At the ML-r2SCAN level, Ba5N5Pa in C2/m shows an electron effective mass mn* (density of states) of 0.7 m0. According to ML-r2SCAN, AsCoTe in Pnma has a vib. free energy (200 K) of 16 meV atom⁻¹. At the ML-r2SCAN+U level, FeLiO3P in P1 shows a total magnetic moment per atom of 0.00 μB per atom. At the ML-r2SCAN + SOC level, RbGaB5CN5 in Pmma shows a spin splitting ΔEVB of 0.0 meV. According to ML-r2SCAN, AsO4Pr in P2_1/c has a vib. free energy (100 K) of 69 meV atom⁻¹. According to ML-r2SCAN, LaCo2Ge2 in I4/mmm has a TD of 366 K. At the ML-r2SCAN shifted to the HSE06 gap level, K2O6Se2Zn in R-3m shows a refractive index n in the crystallographic c direction at λ = 589 nm of 1.7. At the ML-r2SCAN+rVV10 level, F3H14ILa16O2 in P1 shows a longitudinal sound velocity vL of 3.9 km s⁻¹.